Surrogate-model predictions

SmRh (110) with a V₆C₅ (0001) overlayer by surrogate r2SCAN+rVV10 → work per unit area to separate the interface into two free surfaces 3.8 J m-2
BaAgP (0001) with an Au (111) overlayer by surrogate r2SCAN+rVV10 (remark: this method failed a lab check: work of separation) → work per unit area to separate the interface into two free surfaces 1.02 J m-2